Calculated results with some random noise added

approximate HSE06 run on zinc-blende SiGe in F-43m, O at an interstitial site immediately neighbouring a single F interstitial, an ordered alloy (remark: F_i(+1) can rearrange into a lower defect; F_i can rearrange into a lower defect) finished: binding energy at E_F = the valence band's top = 0.84 eV
approximate HSE06 run on α-quartz SiO2, C replacing an O atom next to Zr in place of one Si atom (remark: C_O–Zr_Si(-2) has rearranged away from the named sites) finished: binding energy at E_F = the conduction band's bottom = 1.1 eV
approximate HSE06 run on zinc-blende ZnTe, N occupying one Te site next to N substituting for Te (remark: the host may rearrange around N_Te–N_Te(+2)) finished: binding energy (attraction positive) for N_Te(-1) + N_Te(-1) + 4 h⁺ → N_Te–N_Te(+2) = 1.96 eV
approximate HSE06 run on β-Si3N4 in P63/m, single B atom replacing Si with the Ti-on-Si substitution as its nearest neighbour finished: complex binding energy, B_Si(-1) + Ti_Si(0) → B_Si–Ti_Si(-1) = 0.24 eV
approximate HSE06 run on bixbyite In2O3, Mo on In's site next to interstitial H finished: location of ε(+4/+3) above the valence band edge = 1.08 eV
approximate HSE06 run on β-Ga2O3, nearest-neighbour pair of the Ga interstitial and C occupying one O site (remark: C_O–Ga_i(+6) may not be converged) finished: transition level above valence band (+6/+3) = 1.18 eV
approximate r2SCAN run on Sc2O3 in Ia-3, Ga_int in the +3 charge state, bixbyite finished: rate-limiting migration barrier (in all three dimensions) = 1.55 eV
approximate HSE06 run on monoclinic ZrO2, H_i defect in the first coordination shell of a single F interstitial (remark: F_i–H_i can rearrange into a lower defect) finished: +1/0 charge-state transition energy above the VBM = 0.98 eV
approximate HSE06 run on alpha-Al2O3, C at a site normally held by O directly beside a single Ga atom replacing Al finished: binding energy (positive if they attract) (C_O(+2) + Ga_Al(0) → C_O–Ga_Al(+2)) = 0.42 eV
approximate HSE06 run on rhombohedral perovskite LaAlO3, N_O-V_La pair finished: binding energy of the pair in charge state +1 = 3.64 eV
approximate HSE06 run on cuprite (Cu2O), Na-on-Cu substitution and a single Zn atom replacing Cu side by side finished: binding energy (positive if they attract) (between neutral defects) = 0.03 eV
approximate hybrid DFT (HSE06) run on 4H-SiC, defect pair of Si-site As and Si-site vanadium finished: binding energy (positive if bound) for As_Si^+1 + vanadium_Si^-1 → (As_Si–vanadium_Si)^0 = 0.52 eV
approximate HSE06 run on GaP in F-43m, interstitial B, q = -1, zinc-blende finished: migration energy (in all three dimensions) = 0.88 eV
approximate HSE06 run on monoclinic HfO2, complex of Al at a Hf site and a S atom occupying an O site (remark: a level of Al_Hf–S_O may be missing) finished: fixed-charge binding energy for Al_Hf(-1) + S_O(0) → Al_Hf–S_O(-1) = 1.57 eV
approximate HSE06 run on wurtzite ZnO in P63mc, F on the O site paired with Na substituting for Zn (remark: a level of Na_Zn may be missing) finished: binding energy (positive if they attract) (Fermi level at the valence band's top) = 1.51 eV
approximate HSE06 run on silicon, carbon in place of one silicon atom paired with a vacancy on the silicon site finished: binding energy evaluated at mid-gap = 0.41 eV
approximate r2SCAN run on YOF, mobile interstitial P [+5], rhombohedral (remark: r2SCAN's barrier changed by -0.77 eV from the smaller supercell to the larger, so it may not be converged in the cell's size; In r2SCAN another form that isn't compact lies up to 0.1 eV below the one that the barrier counts from; In r2SCAN the search met a form with two or more host atoms on other elements' sites, 4.0 eV under the path's top; The r2SCAN search in 96 sites also met a path whose top is at only about 1.8 eV; The lowest form's or the saddle's largest moves, in the smaller cell and then in HSE06, add up to over 0.8 Å, so HSE06's value is less sure) finished: energy barrier for diffusion (excluding formation) (within the (0 0 1) plane) = 2.53 eV
approximate r2SCAN run on fcc Ir, interstitially diffusing C finished: energy barrier for diffusion (excluding formation) (in all three dimensions) = 1.43 eV
approximate HSE06 run on B3 AlAs, C_As-O_As complex finished: neutral binding energy = 2.08 eV
approximate HSE06 run on bulk hexagonal BN, Mg in place of one B atom paired with Mg substituting for B (remark: Mg_B–Mg_B(+2) can rearrange into a lower defect; the host may rearrange around Mg_B–Mg_B(+2); the host may rearrange around Mg_B–Mg_B(+1); Mg_B–Mg_B can rearrange into a lower defect) finished: position of the +2/+1 level above the VBM = 0.01 eV
approximate HSE06 run on 2H-WSe2, W monovacancy directly beside a single H interstitial finished: transition level above valence band (0/-1) = 0.45 eV
approximate r2SCAN run on CdTe in F-43m, Si atom at an interstitial site in the 0 charge state, zinc-blende finished: hopping barrier for long-range diffusion (in all three dimensions) = 0.27 eV
approximate HSE06 run on InGaZnO4 in P2/m, Ga_Zn-V_Zn pair, an ordered alloy (remark: the host may rearrange around Ga_Zn–v_Zn(+2); a lower state of Ga_Zn–v_Zn(+2) may be missing) finished: transition level below conduction band (+2/-1) = 2.78 eV
approximate HSE06 run on wurtzite GaN, vacancy left by a missing N atom adjacent to a single In atom replacing Ga finished: binding energy associated with In_Ga(0) + v_N(+2) → In_Ga–v_N(+2) = 0.56 eV
approximate r2SCAN run on GaAs in F-43m, Zn(Ga) diffusing via V(Ga) in the -4 charge state, zinc-blende (remark: The guest and the vacancy have formal charges of one sign, so they may repel, and be kept together only by the definition) finished: migration barrier (in all three dimensions) = 2.04 eV
approximate HSE06 run on HfSiO4, interstitial Fe atom in the +3 charge state, zircon-type, unpaired electrons: 5 finished: migration energy (along [0 0 1]) = 0.18 eV
approximate HSE06 run on zinc-blende InP, substitutional La on the In sublattice diffusing with a In vacancy in the -3 charge state (remark: The r2SCAN search in 216 sites also met a path whose top is at only about 1.9 eV) finished: energy barrier for diffusion (excluding formation) (in all three dimensions) = 1.85 eV
approximate HSE06 run on Hf0.5Zr0.5O2 in hafnia's polar orthorhombic form, with Hf and Zr in alternate (001) planes, vacancy on the Hf site paired with an extra, interstitial H atom (remark: the host may rearrange around v_Hf–H_i(+2); a lower state of v_Hf–H_i(+2) may be missing; v_Hf(0) can rearrange into a lower defect; the host may rearrange around v_Hf(0); v_Hf can rearrange into a lower defect) finished: binding energy of the pair in charge state +2 = 1.93 eV
approximate HSE06 run on rock-salt MgO, Ga on Mg's site next to a vacancy of Mg finished: binding energy, neutral complex from neutral partners = 5.95 eV
approximate r2SCAN run on orthorhombic NiSi, W_Ni–V_Ni pair finished: migration barrier (along [0 1 0]) = 2.85 eV
approximate r2SCAN run on ZnS in F-43m, interstitially diffusing Mo [0], zinc-blende (remark: At the highest saddle the closed shell isn't the lowest electronic state; If the spin changes on the way, to 4 unpaired electrons, the barrier in r2SCAN could be as low as 0.73 eV; If the spin changes on the way, to 4 unpaired electrons, the barrier in HSE06 could be as low as 0.77 eV; If the spin changes on the way, to 2 unpaired electrons, the barrier in r2SCAN in the smaller cell could be as low as 1.20 eV) finished: kinetic barrier to long-range diffusion (in all three dimensions) = 2.02 eV
approximate HSE06 run on BeO in P63mc, K interstitial in charge state +1, wurtzite finished: rate-limiting migration barrier (within the (0 0 1) plane) = 1.29 eV